Estimates from a network trained on simulations for real and hypothetical materials:

non-crystalline Pd32Ta21Y47 by ML-r2SCAN meta-GGA (remark: a learned potential made the glass; the modulus is about 15% above a fully relaxed glass's) → Young's modulus (Y) 58 GPa
non-crystalline Co60Ge27Sc13 by ML-r2SCAN meta-GGA (remark: a learned potential made the glass; the modulus is about 15% above a fully relaxed glass's) → Young's modulus (Y) 125 GPa
amorphous Si29Sb14Te29Se28 by ML-r²SCAN+rVV10 (remark: a learned potential made the glass) → Young's modulus (Y) 18.1 GPa
TiO2-HfO2-La2O3 glass (35 mol% HfO2 and 13 mol% La2O3, balance TiO2) by ML-r²SCAN+rVV10 (remark: a learned potential made the glass) → Young's modulus (Y) 115 GPa
Ga25Ge32Se43 glass by ML-r²SCAN+rVV10 (remark: a learned potential made the glass) → Young's modulus (Y) 48.9 GPa
Ge40S44Se16 glass by ML-r²SCAN+rVV10 (remark: a learned potential made the glass) → Young's modulus (Y) 23.8 GPa
non-crystalline Fe71Nb12Si17 by ML-r2SCAN meta-GGA (remark: a learned potential made the glass; the modulus is about 15% above a fully relaxed glass's) → Young's modulus (Y) 154 GPa
Te0.85Al0.15OxNy glass (N/(N+O) = 0.95) by ML-r²SCAN+rVV10 (remark: a learned potential made the glass) → Young's modulus (Y) 42.1 GPa